Estimates, from a fitted model

ML-estimated optical dielectric constant
Ni5O11Si3 [No. 174]: 3.5
Zr2Tl8Cr6Co3S20: 10
EuMnCu2Se4: 10
K6Ca3Cd6P8: 7.9
AlTe2Tl [P-3m1]: 10
Ba2Mg2Co12O22: 5.5
InAgIF9: 2.4
MnPt3Se1.2O4.8: 9
Hg3W3SeO12: 4.7
Al0.12Ga0.38In0.5P0.9As0.1: 9
Mn0.9Cu0.1Cr2S4: 8
Te0.1Ge0.9I4: 5.7
Hg0.9Cd0.1I2: 5.3
Ca4Ta6SN12: 8
boron monoselenide: 6.8
Te0.49Se0.51: 16
In2NiSe4: 8
Ca2Mg2Co12O22 [No. 166]: 5.9
Ce0.61Sm0.39O1.8: 5.1
MgSnAs2: 9
Rb2CdOsBr8: 3.6
Cs3Tb2DyTe6: 5.9
Rb1.8Cs0.2Zn3S4: 4.2
RbNb7Fe3Pb9O30: 5.7
Eu2Zn4P8Sn3: 12
LiGa5S8: 5.1
Na4CdAs2: 6.3
Pr3P5O12: 3.4
ZnTeAs4PbO12: 3.8
Zr0.44Ti0.56PbO3: 5.8
magnesium germanium diphosphide: 8
Mo0.43W0.57O2: 7.1